Estimates from a network trained on simulations for possibly hypothetical materials (not simulated directly):

Calculations on Rb31VHg7Se25 in P-1 with ML-r²SCAN+rVV10 yield a heat of formation with spin-orbit effects included of -1.11 eV/atom.